Learned estimates of DFT results.

Sb(0001) bonded to SrMoO4(001) was studied in ML-r2SCAN+rVV10 with HSE06 band edges, where its electron barrier equals 1.3 eV.

Within ML-r2SCAN+rVV10 with HSE06 band edges, Pd(001) on Li2O(111) (antifluorite structure) is found to have an electron barrier of 4.7 eV.

Within ML-r2SCAN+rVV10 with HSE06 band edges, Ag(111) bonded to MgSiN2(100) is found to have an electron barrier of 3.4 eV.

Bi(0001) bonded to Si2N2O(010) was studied in ML-r2SCAN+rVV10 with HSE06 band edges, where its electron barrier equals 4.0 eV.

RuAl(110) bonded to Hf-terminated SrHfO3(010) was studied in ML-r2SCAN+rVV10 with HSE06 band edges, where its electron barrier equals 2.5 eV.

Within ML-r2SCAN+rVV10 with HSE06 band edges, Ir(001) bonded to Sr2TiO4(001) is found to have an electron barrier of 0.7 eV.

Pb(111) bonded to AlF3(11−20) was studied in ML-r2SCAN+rVV10 with HSE06 band edges, where its electron barrier equals 1.1 eV.

Within ML-r2SCAN+rVV10 with HSE06 band edges, Mo(110) bonded to Al-terminated LiAlO2(101) is found to have an electron barrier of 2.8 eV.